## orthorhombic rubidium iron sulfide (Rb3Fe2S4) in Pnma, No. 62
ML-r2SCAN+rVV10 results
vibrational Helmholtz energy A_vib at 50 K: 29.5 meV atom⁻¹

## orthorhombic ordered ZnTe0.75Se0.25 in Pmm2, No. 25
ML-r2SCAN+rVV10 results
vibrational Helmholtz energy A_vib at 50 K: 23.9 meV atom⁻¹

## tetragonal sodium neptunium oxide (NaNp3O8) in P-4, No. 81
ML-DFT-r2SCAN results
vibrational Helmholtz energy A_vib at 50 K: 56.1 meV atom⁻¹

## Hf7Sc3V2N12 in P42/nmc
ML-DFT-r2SCAN results
vibrational Helmholtz energy A_vib at 50 K: 65.4 meV atom⁻¹

## FeAg8Bi21Se2O35 in P-1
ML-DFT-r2SCAN results
vibrational Helmholtz energy A_vib at 50 K: 44.3 meV atom⁻¹

## Ba7Pt(FeO3)6 in R-3
ML-DFT-r2SCAN results
vibrational Helmholtz energy A_vib at 50 K: 53.4 meV atom⁻¹

## tetragonal manganese palladium fluoride (MnPdF4) in I4/mcm, No. 140
ML-DFT-r2SCAN results
vibrational Helmholtz energy A_vib at 50 K: 46.7 meV atom⁻¹

## rhombohedral TeS2 in R-3m, No. 166
ML-r2SCAN+rVV10 results
vibrational Helmholtz energy A_vib at 50 K: 28.9 meV atom⁻¹

## orthorhombic zirconium manganese phosphide (ZrMnP) in Pnma, No. 62
ML-DFT-r2SCAN results
vibrational Helmholtz energy A_vib at 50 K: 44.8 meV atom⁻¹

## Cs2SO4 in Pnma
ML-DFT-r2SCAN results
vibrational Helmholtz energy A_vib at 50 K: 68.9 meV atom⁻¹

## monoclinic silver gallium aluminum telluride (Ag3Ga2AlTe6) in C2, No. 5
ML-DFT-r2SCAN results
vibrational Helmholtz energy A_vib at 50 K: 21.2 meV atom⁻¹

## Ca5Eu5Bi3Sb3 in P63/mcm
ML-r2SCAN+rVV10 results
vibrational Helmholtz energy A_vib at 50 K: 17.4 meV atom⁻¹

## Mn2SnS4 in Pnma
ML-DFT-r2SCAN results
vibrational Helmholtz energy A_vib at 50 K: 34.8 meV atom⁻¹

## rhombohedral Ba5TiBi2Pb2O12 in R3, No. 146
ML-DFT-r2SCAN results
vibrational Helmholtz energy A_vib at 50 K: 41.4 meV atom⁻¹

## orthorhombic C5H4CoN3O in Pnma, No. 62
ML-r2SCAN+rVV10 results
vibrational Helmholtz energy A_vib at 50 K: 179.1 meV atom⁻¹

## orthorhombic magnesium iron cobalt oxide (Mg3Fe2Co2O9) in Fddd, No. 70
ML-DFT-r2SCAN results
vibrational Helmholtz energy A_vib at 50 K: 73.8 meV atom⁻¹

## layered double perovskite La2CuSnO6
ML-DFT-r2SCAN results
vibrational Helmholtz energy A_vib at 50 K: 54.9 meV atom⁻¹

## RbZrO2N5 in Cc
ML-DFT-r2SCAN results
vibrational Helmholtz energy A_vib at 50 K: 88.8 meV atom⁻¹

## rhombohedral BaTi4(PO4)6 in R-3, No. 148
ML-DFT-r2SCAN results
vibrational Helmholtz energy A_vib at 50 K: 92.7 meV atom⁻¹

## monoclinic lutetium copper oxide (Lu4Cu2O7) in P21/m, No. 11
ML-DFT-r2SCAN results
vibrational Helmholtz energy A_vib at 50 K: 54.9 meV atom⁻¹

## FrReF8 in P4/nmm
ML-DFT-r2SCAN results
vibrational Helmholtz energy A_vib at 50 K: 54.9 meV atom⁻¹

## monoclinic Mn2BTe2C3O12 in P21, No. 4
ML-r2SCAN+U results
vibrational Helmholtz energy A_vib at 50 K: 97.8 meV atom⁻¹

## trigonal LiMnPt2Pb2O10 in P3m1, No. 156
ML-DFT-r2SCAN results
vibrational Helmholtz energy A_vib at 50 K: 65.2 meV atom⁻¹

## Cu2CdSnSe3S in Cm
ML-DFT-r2SCAN results
vibrational Helmholtz energy A_vib at 50 K: 25.9 meV atom⁻¹